# Estimates from a network trained on simulations for materials that may not exist

| crystal | theory | remark | result |
|---|---|---|---|
| junction between GaAs$_{0.8125}$Sb$_{0.1875}$ and GaP on a (001) GaP substrate | ML-HSE06 + spin-orbit coupling | this method failed a lab check | hole barrier from the first layer into the second layer 1.05 eV |
| P63mc GaN(0001)A on P63/mmc Lu(0001) | ML-r²SCAN+rVV10 | this method failed a lab check | work of interfacial separation 4.44 J m-2 |
| non-crystalline Sb$_{42}$Te$_{45}$S$_{13}$ | ML-r²SCAN | a learned potential made the glass | static dielectric constant 41.7 |
| amorphous La$_{0.9}$Ca$_{0.1}$O$_{1.45}$ on a single-layer WSe$_{2}$ substrate | ML-r²SCAN with hybrid band edges | a learned potential made the glass; this method failed a lab check | electron barrier height 3.07 eV |